ML estimates for materials that may not exist (not first-principles results).

Compound & Symmetry & System & Theory & Result \\
\hline
LaSr₂Cu₂Ga₂ & #99 & - & ML-r²SCAN & reflectivity (550 nm) 58 % \\
Gd₂PtO₄ & #130 & evaluated at temperature T = 300 K & ML-r²SCAN & upper cut-off frequency enclosing 90% of the integrated spectral thermal conductivity κ(ω) 178 cm^-1 \\